## Li2BeSiS4 in No. 82
ML-DD-r2SCANH with spin-orbit coupling results
DD-r2SCANH minimum direct gap minus fundamental gap: 0.02 eV

## Zr4TeSnC2 in P-6m2
ML-r²SCAN results
highest plasma frequency ω_p in any direction: 4.3 eV

## C10H15NO in No. 4
ML-r2SCAN+rVV10 shifted to the HSE06 gap results
real part of the refractive index for E ∥ c at 589 nm: 1.7

## YNi(SeO4)(OH)3 in No. 62
ML-r2SCAN+U results
maximum sphere-projected spin moment: 1.8 μ_B

## Sr2Ir2Al3 in No. 12
ML-r²SCAN results
interband part of Im ε(ω) at a photon energy of 1.5 eV: 17

## Pd5Zn2GaB2 in P4/mbm
ML-r²SCAN results
lowest unscreened intraband plasma energy over electric-field directions: 3.5 eV

## PtSi3P2 in No. 1
ML-r²SCAN results
total IR intensity: 1240 km/mol

## Rh5InP in No. 123
ML-r²SCAN results
A_U: 0.5

## dipotassium heptafluoroniobate in No. 15
ML-r²SCAN results
estimated derivative of the band gap with respect to ln V: -0.1 eV

## NaNbN2 in No. 122, at 300 kelvin
ML-r²SCAN results
upper cut-off frequency enclosing 90% of the integrated spectral thermal conductivity κ(ω): 213 cm⁻¹

## Rb3Ni2CoF9 in No. 164
ML-r2SCAN+U results
electron DOS effective mass: 16 m_0

## K3Y3NpS8 in No. 166
ML-r2SCAN+rVV10 results
energy offset of the next same-spin conduction band: 0.0 eV